Surrogate-model predictions

1. rhombohedral Zr3O(0001) deposited on rhombohedral NiS(02-21): ML-estimated r²SCAN+rVV10 work of separation 4.09 J/m²
2. orthorhombic Sr3GeO(100) deposited on cubic PbS(110): ML-estimated r²SCAN+rVV10 work of separation 1.17 J/m²
3. TaN(10-10) [P-6m2] deposited on orthorhombic Sr3P4(110): ML-estimated r²SCAN+rVV10 (remark: this method failed a lab check: work of separation) work of separation 1 J/m²
4. rhombohedral perovskite LaCuO3(01-12) deposited on C11b TaNi2(112): ML-estimated r²SCAN+rVV10 work of separation 6.15 J/m²
5. cubic ScSe(100) deposited on α-W(110): ML-estimated r²SCAN+rVV10 work of separation 1.96 J/m²
6. cubic Fe4N(110) deposited on C49 ZrSi2(001): ML-estimated r²SCAN+rVV10 work of separation 3.28 J/m²
7. Al3Sc(111) in contact with BeAl2O4(101): ML-estimated r²SCAN+rVV10 (remark: this method failed a lab check: a work of adhesion's change between two substrates) work of separation 1.43 J/m²
8. Fm-3m ScSb(100) on P-3m1 MgI2(0001): ML-estimated r²SCAN+rVV10 (remark: this method failed a lab check: work of separation) work of separation 0.16 J/m²
9. tetragonal MnPd(001) deposited on B1 MgO(100): ML-estimated r²SCAN+rVV10 (remark: this method failed a lab check: work of separation) work of separation 1.43 J/m²
10. hexagonal WSe2(0001) deposited on tetragonal KAgO(101): ML-estimated r²SCAN+rVV10 work of separation 0.25 J/m²
11. orthorhombic Y4C5(010) deposited on hexagonal WSe2(0001): ML-estimated r²SCAN+rVV10 (remark: this method failed a lab check: work of separation) work of separation 0.87 J/m²
12. La(111) on Li-ended LiAlO2(101) (γ-LiAlO2 structure): ML-estimated r²SCAN+rVV10 (remark: this method failed a lab check: a work of adhesion's change between two substrates) work of separation 0.89 J/m²